Estimated by a model fitted to DFT

surrogate r2SCAN+rVV10 predicts that trigonal dititanium oxide (01-11) deposited on orthorhombic InGaN2(100) [wurtzite (11-20)] (remark: this method failed a lab check: work of separation) has a separation work of 3.37 J m-2. surrogate r2SCAN+rVV10 predicts that rhombohedral arsenic(0001) deposited on cubic cadmium oxide (100) (remark: this method failed a lab check: work of separation) has a separation work of 0.57 J m-2. surrogate r2SCAN+rVV10 gives orthorhombic scandium monosilicide (001) deposited on tetragonal Gd2BiO2(001) a separation work of 1.76 J m-2. surrogate r2SCAN+rVV10 gives cubic aluminum(110) deposited on hexagonal scandium diboride (0001) a separation work of 3.71 J m-2. surrogate r2SCAN+rVV10 predicts that monoclinic tantalum diantimonide (20-1) deposited on cubic HfW2(110) has a separation work of 3.34 J m-2. surrogate r2SCAN+rVV10 gives CuAu(101) bonded to anti-CdI2-type tantalum hemicarbide (01−12) (remark: this method has passed no lab check, and failed one on pairs that react) an ideal work of separation (W_sep) of 3.34 J m-2. surrogate r2SCAN+rVV10 predicts that hexagonal thulium(0001) deposited on tetragonal yttrium disilicide (001) has a separation work of 3 J m-2. surrogate r2SCAN+rVV10 predicts that cubic ZrRu(110) deposited on monoclinic indium germanate (110) (remark: this method failed a lab check: work of separation) has a separation work of 2.85 J m-2. surrogate r2SCAN+rVV10 gives palladium(001) bonded to wurtzite-type beryllium oxide (11−20) (remark: this method failed a lab check: a work of adhesion's change between two substrates) an ideal work of separation (W_sep) of 0.87 J m-2. surrogate r2SCAN+rVV10 predicts that tetragonal MnIr(101) deposited on tetragonal InPS4(100) (remark: this method failed a lab check: work of separation) has a separation work of 1.58 J m-2. surrogate r2SCAN+rVV10 gives orthorhombic hafnium monosilicide (210) deposited on orthorhombic Sr3GeO(010) (remark: this method failed a lab check: work of separation) a separation work of 1.37 J m-2. surrogate r2SCAN+rVV10 predicts that hexagonal Hf5Si3(10-10) deposited on cubic TbZn(100) has a separation work of 3.13 J m-2.